This document contains no calculations or measurements, only machine-learned estimates of what each named method would give. Some random noise has been added.

The entry for Al3Sc(111)/rock salt-type TaN(001) with 4.2e14 S atoms per square centimetre between film and substrate (remark: this method has passed no lab check, and failed one on pairs that react) records the ML-estimated r2SCAN+rVV10 relaxed separation energy per unit area as 0.83 J/m2.
In ML-estimated r2SCAN+rVV10, the separation energy per unit area (after relaxation, impurity kept on the side that minimizes the energy) associated with CuPd(110) on α-cristobalite-type SiO2(111) with Cl at a coverage of 1/4 ML trapped beneath the film (remark: this method failed a lab check: a work of adhesion's change between two substrates) is 0.5 J/m2.
Entry for the Ir(001)/rutile-type TiO2(100) junction incorporating C at a coverage of 1/3 ML (remark: this method failed a lab check: a work of adhesion's change between two substrates): ML-estimated r2SCAN+rVV10 interfacial work of separation = 0.49 J/m2.
At the ML-estimated r2SCAN+rVV10 level, the work of separation after relaxation for AgMg(110) on MoB2(10-14) with N at a coverage of 0.17 ML between them (remark: this method has passed no lab check, and failed one on pairs that react) is 2.40 J/m2.
Q: What is the ML-estimated r2SCAN+rVV10 relaxed work of separation (cost per unit area of detaching the film, with the impurity on the more favourable face) for the Cr(110)/TaC(110) boundary decorated with 9.5 atoms of C per square nanometre (remark: this method has passed no lab check, and failed one on pairs that react)? A: 3.7 J/m2.
For NiAl(110) in contact with WSi-terminated W5Si3(110) across an interface containing 5.2 F atoms per square nanometre (remark: this method has passed no lab check, and failed one on pairs that react), the work of adhesion (energy per area to part the interface into relaxed surfaces, leaving the impurity where the energy is lower) expected from ML-estimated r2SCAN+rVV10 is 1.5 J/m2.
Applied to the Pt(111)/MgO(110) stack with 4.6 N atoms per square nanometre between the layers (remark: this method failed a lab check: a work of adhesion's change between two substrates), ML-estimated r2SCAN+rVV10 gives the relaxed interfacial work of separation as 1.52 J/m2.
For an interface holding C impurities at 7.6e14 cm⁻² between Au(001) and VB(111) (remark: not checked against measurements), the relaxed work of adhesion expected from ML-estimated r2SCAN meta-GGA is 1.0 J/m2.
